Estimated by a model fitted to DFT

Compound  Method  W_sep [J/m²]
ScSi(010) grown on Ni2B(110)  ML-predicted r2SCAN+rVV10  3.84